Estimates for ideal, clean interfaces

monoclinic CoGe(001)/hexagonal CdBr2(0001) interface; ML-r²SCAN+rVV10 (remark: this method failed a lab check: work of separation); work of separation W_sep 0.79 J/m2
cubic LaMg2(111)/cubic Cr(111) interface; ML-r²SCAN+rVV10; work of separation W_sep 2.33 J/m2
C2/m CuAl(10-1) on Pm-3m SrHg(100); ML-r²SCAN+rVV10; work of separation W_sep 2.09 J/m2
cubic VFeSb(110)/monoclinic Ga2O3(100) interface; ML-r²SCAN+rVV10; work of separation W_sep 1.04 J/m2
cubic Ir(100)/orthorhombic Ta3S2(010) interface; ML-r²SCAN+rVV10; work of separation W_sep 1.78 J/m2
Im-3m Mo(110) on P63/mmc ScTe(10-10); ML-r²SCAN+rVV10; work of separation W_sep 1.51 J/m2
Pm-3n Nb3Sn(110) on Fm-3m Ag(110); ML-r²SCAN+rVV10; work of separation W_sep 2.93 J/m2
cubic Ni(100)/rhombohedral PdCoO2(0001) interface; ML-r²SCAN+rVV10; work of separation W_sep 5.15 J/m2
Fd-3m TiW(100) [bcc (100)] on Fm-3m Cu(110); ML-r²SCAN+rVV10; work of separation W_sep 3.8 J/m2
cubic FeS2(100)/rhombohedral NaLuS2(10-14) interface; ML-r²SCAN+rVV10; work of separation W_sep 0.93 J/m2
I4/mmm SnF4(001) on Pnma BaCl2(100); ML-r²SCAN+rVV10; work of separation W_sep 0.21 J/m2
rhombohedral RbTbSe2(11-20)/rhombohedral KDyS2(0001) interface; ML-r²SCAN+rVV10; work of separation W_sep 0.41 J/m2
cubic BaMoO3(110)/orthorhombic PdSe2(001) interface; ML-r²SCAN+rVV10 (remark: this method failed a lab check: work of separation); work of separation W_sep 0.75 J/m2
P6/mmm YSi2(11-20) on P-31m InSiTe3(0001); ML-r²SCAN+rVV10 (remark: this method failed a lab check: work of separation); work of separation W_sep 0.71 J/m2
tetragonal Hf2Si(101)/tetragonal BPO4(100) interface; ML-r²SCAN+rVV10 (remark: this method failed a lab check: work of separation); work of separation W_sep 0.88 J/m2
Fm-3m Pt(110) on Pbam Ru5Si3(110); ML-r²SCAN+rVV10; work of separation W_sep 5.12 J/m2
tetragonal Sn(101)/tetragonal BaMoO4(101) interface; ML-r²SCAN+rVV10 (remark: this method failed a lab check: work of separation); work of separation W_sep 0.35 J/m2
tetragonal HfH2(112)/orthorhombic TiSi(210) interface; ML-r²SCAN+rVV10; work of separation W_sep 2.45 J/m2
orthorhombic Ni2Ge(101)/cubic MgPd(111) interface; ML-r²SCAN+rVV10; work of separation W_sep 2.78 J/m2
tetragonal CuAu(101)/cubic CuI(100) interface; ML-r²SCAN+rVV10 (remark: this method failed a lab check: work of separation); work of separation W_sep 0.82 J/m2
rhombohedral PtTe(0001)/cubic TiRu(100) interface; ML-r²SCAN+rVV10; work of separation W_sep 2.37 J/m2
cubic TbHg(110)/cubic La2Zr2O7(110) interface; ML-r²SCAN+rVV10 (remark: this method failed a lab check: work of separation); work of separation W_sep 1.22 J/m2
hexagonal Li3N(10-10)/tetragonal CaWO4(101) interface; ML-r²SCAN+rVV10; work of separation W_sep 1.17 J/m2
cubic Cs(110)/tetragonal PdHg(101) interface; ML-r²SCAN+rVV10; work of separation W_sep 1 J/m2
tetragonal Sn(101)/cubic CuAu3(110) interface; ML-r²SCAN+rVV10; work of separation W_sep 2.07 J/m2
rhombohedral Al4C3(0001)/monoclinic Ag2SiS3(10-1) interface; ML-r²SCAN+rVV10; work of separation W_sep 0.54 J/m2
cubic Pd16S7(110)/cubic TmMg(110) interface; ML-r²SCAN+rVV10; work of separation W_sep 3.74 J/m2
cubic TbAs(100)/orthorhombic CaAg(010) interface; ML-r²SCAN+rVV10; work of separation W_sep 1.27 J/m2
Al(111)/ReB2(10−10) (rhenium diboride type); ML-r²SCAN+rVV10 (remark: this method has passed no lab check, and failed one on pairs that react); work of separation W_sep 3.5 J/m2
P-3m1 Sc2C(0001) on Pm-3m TaIr3(111); ML-r²SCAN+rVV10; work of separation W_sep 4.51 J/m2
orthorhombic TaB(111)/tetragonal TiH2(101) interface; ML-r²SCAN+rVV10; work of separation W_sep 3.4 J/m2
cubic SrMg(111)/cubic Ca(111) interface; ML-r²SCAN+rVV10; work of separation W_sep 1.08 J/m2